These calculated values have been blurred a little, so none is exact.

Question: For interstitial As in the amorphous film of an a-Ti₀.₅₀Si₀.₅₀/Si contact (site 3, 1 Ti and 6 Si neighbors, wide sample 2), what is the segregation energy from the bulk in approximate HSE06+SOC? Answer: about -1.00 eV.
For reference, the approximate r2SCAN (Ansatz, on VASP's structure) segregation energy from the bulk for a-Ti₀.₅₀Si₀.₅₀/Si interface model 14 with B_Si in plane 3 (site 4, 4 Si in the first shell) is about -0.36 eV.
What does approximate HSE06 (VASP, unrelaxed, k points: 4) give for the segregation energy from the bulk of a-Co₀.₅₀Si₀.₅₀/Si interface model 2 with P_Si in plane 4 (site 3, 4 Si in the first shell)? about -0.70 eV.
With exchange and correlation described by approximate HSE06+SOC, the segregation energy from the bulk for B in a void of the film (site 2, with 1 Ti and 2 Si as neighbours) at a contact of amorphous Ti0.50Si0.50 on Si, sample 4 is -1.24 eV.
Next is a-Ti₀.₅₀Si₀.₅₀/Si interface model 26 with B_Si in plane 3 (site 2, 4 Si in the first shell), where approximate HSE06 (VASP, unrelaxed, k points: 2) puts the segregation energy from the bulk at -1.33 eV.
The approximate r2SCAN (VASP, relaxed, force limit: 0.01) result for the segregation energy from the bulk of S for Ge in plane 1 (site 4, with 2 Ti and 3 Ge as neighbours) at a contact of amorphous Ti0.50Ge0.50 on Ge, sample 3 is about -1.95 eV.
The entry for As substituting for Si in plane 4 (site 3, 4 Si neighbors) at the a-Ti₀.₅₀Si₀.₅₀/Si interface, wide sample 1 records the approximate r2SCAN (VASP, relaxed) segregation energy from the bulk as about -0.1 eV.
Entry for sample 1 of the Si/amorphous Co₀.₅₀Si₀.₅₀ junction with Si replaced by As at site 2 of the film (neighbour shell of 4 Co and 2 Si): approximate HSE06+SOC segregation energy from the bulk = -0.44 eV.
In the case of Se for Si in plane 2 (site 3, with 3 Ti and 3 Si as neighbours) at a contact of amorphous Ti0.50Si0.50 on Si, sample 11, the segregation energy from the bulk from approximate r2SCAN (Ansatz, on VASP's structure) is -1.72 eV.
In approximate r2SCAN (VASP, relaxed), the segregation energy from the bulk associated with C at film void site 3 (neighbors Ti ×1, Si ×3) in a-Ti₀.₅₀Si₀.₅₀/Si contact stack sample #1 is about 0.1 eV.
For a-Zr₀.₅₀Si₀.₅₀/Si interface model 2 with Sn_Si in plane 4 (site 1, 4 Si in the first shell), the segregation energy from the bulk at the approximate HSE06+SOC level of theory is about -0.12 eV.
Next is sample 2 of the Ge/amorphous Ti₀.₅₀Ge₀.₅₀ junction with Ge replaced by Se at site 7 of the film (neighbour shell of 4 Ti and 1 Ge), where approximate r2SCAN (Ansatz, on VASP's structure) puts the segregation energy from the bulk at about -2.8 eV.
For the segregation energy from the bulk of a-Ti₀.₅₀Si₀.₅₀/Si interface model 8 with In_Si in plane 5 (site 3, 4 Si in the first shell), approximate HSE06+SOC yields about -0.38 eV.
